Machine-learning estimates, not calculations

compound & method & remark & result \\
\hline
tetragonal Zr$_3$Te (100)/cubic RbGeI$_3$ (100) junction & ML-estimated r²SCAN+rVV10 & this method failed a lab check: work of separation & ideal work of separation (W$_{sep}$) 1.8 J/m² \\
hexagonal PtSb (10$\bar{1}$1)/cubic V$_3$Sb (110) junction & ML-estimated r²SCAN+rVV10 & - & ideal work of separation (W$_{sep}$) 4.42 J/m² \\
P6/mmm LaGa2(10-12) on R-3m LiPb(10-11) & ML-estimated r²SCAN+rVV10 & - & ideal work of separation (W$_{sep}$) 1.49 J/m² \\
orthorhombic V$_3$B$_4$ (001)/trigonal CaZn$_2$As$_2$ (0001) junction & ML-estimated r²SCAN+rVV10 & this method failed a lab check: work of separation & ideal work of separation (W$_{sep}$) 2.52 J/m² \\
hexagonal PtSb (10$\bar{1}$1)/fcc Ni (100) junction & ML-estimated r²SCAN+rVV10 & - & ideal work of separation (W$_{sep}$) 3.07 J/m² \\
Rh (111)/Mo$_2$C (111) interface & ML-estimated r²SCAN+rVV10 & this method has passed no lab check, and failed one on pairs that react & separation work 4.14 J/m² \\
D022 NbGa$_3$ (112)/hexagonal LiO (0001) junction & ML-estimated r²SCAN+rVV10 & this method failed a lab check: work of separation & ideal work of separation (W$_{sep}$) 0.81 J/m² \\
rhombohedral KPrS$_2$ (10$\bar{1}$4)/hexagonal CuScO$_2$ (10$\bar{1}$0) junction & ML-estimated r²SCAN+rVV10 & - & ideal work of separation (W$_{sep}$) 0.61 J/m² \\
cubic TmAu (111)/rhombohedral Al$_2$O$_3$ (0001) junction & ML-estimated r²SCAN+rVV10 & this method failed a lab check: work of separation & ideal work of separation (W$_{sep}$) 2.95 J/m² \\
MAX-phase Zr$_2$InN (10$\bar{1}$0)/tetragonal Sr$_2$TiO$_4$ (110) junction & ML-estimated r²SCAN+rVV10 & this method failed a lab check: work of separation & ideal work of separation (W$_{sep}$) 1.09 J/m² \\
orthorhombic PtGeSe (010)/tetragonal Cu$_2$CdSiTe$_4$ (001) junction & ML-estimated r²SCAN+rVV10 & - & ideal work of separation (W$_{sep}$) 0.77 J/m² \\
CuZn(110) on TaC(001) (rock salt structure) & ML-estimated r²SCAN+rVV10 & this method has passed no lab check, and failed one on pairs that react & separation work 2.03 J/m² \\
CsCl-type HoHg (100)/rhombohedral Sr$_2$NI (11$\bar{2}$0) junction & ML-estimated r²SCAN+rVV10 & this method failed a lab check: work of separation & ideal work of separation (W$_{sep}$) 1.34 J/m² \\
hexagonal NiAs (10$\bar{1}$0)/monoclinic TaSb$_2$ (20$\bar{1}$) junction & ML-estimated r²SCAN+rVV10 & - & ideal work of separation (W$_{sep}$) 1.34 J/m² \\
antiperovskite Ti$_3$AlN (110)/cubic LaZn (110) junction & ML-estimated r²SCAN+rVV10 & - & ideal work of separation (W$_{sep}$) 2.71 J/m² \\
bcc Nb (110)/tetragonal NbPd$_3$ (001) junction & ML-estimated r²SCAN+rVV10 & - & ideal work of separation (W$_{sep}$) 5.06 J/m² \\